ML-HSE06+SOC gives GaAs/MgSe on GaAs(001) (remark: this method failed a lab check) a conduction band discontinuity ΔEc (positive if higher in MgSe) of 0.4 eV.
ML-r2SCAN+rVV10 predicts that Pt(111) on CaTiO3(001) (orthorhombic perovskite structure) (remark: this method failed a lab check) has a work of separation of 1.1 J m⁻².
ML-r2SCAN+rVV10 with HSE06 band edges predicts that the TmN(100) (Fm-3m)/Si(111) (Fd-3m) heterojunction, lattice match 3 (remark: 4f levels left out) has a valence band discontinuity ΔEv (positive if higher in TmN) of -0.4 eV.
ML-r2SCAN+rVV10 predicts that Cd3 Pr2 Sb4 (space group Pnma, no. 62) has a shear modulus of 28 GPa.
ML-r²SCAN gives SrMg2Au2 (space group P4/mmm) a ρ(300 K) of 13 uOhm cm.
ML-r2SCAN+rVV10 with HSE06 band edges predicts that the HgF2(100) (Fm-3m)/BaSnO3(110) (Pm-3m) heterojunction, lattice match 2 has a valence band discontinuity ΔEv (positive if higher in HgF2) of -1.0 eV.
ML-r²SCAN predicts that Ag7 Ni15 Pt5 Si1 (space group P-3m1, no. 164) has a shear modulus of 60 GPa.
ML-r2SCAN+rVV10 with HSE06 band edges predicts that the point defect Sn(Ra) in Fr1 Hg1 Ra1 Sb1 (space group F-43m, no. 216) (in the growth regime where the defect forms most readily) (remark: further charges may be stable) has a midgap formation energy of 0.6 eV.